{"compound": "LaSn3 in contact with Ga2AsSb(110)", "method": "ML-r²SCAN", "interface energy [J/m²]": 0.2}
{"compound": "HoCuO2", "space_group": "P2_1/c, monoclinic", "method": "ML-HSE06", "remark": "4f levels left out", "predicted band gap [eV]": 2.9}
{"compound": "Ga2Ge2SeS", "space_group": "Pa-3, cubic", "method": "ML-HSE06", "predicted band gap [eV]": 1.2}
{"compound": "Ca3HoSe4", "space_group": "P4/mmm, tetragonal", "method": "ML-r²SCAN", "energy of formation [eV per atom]": -2.2}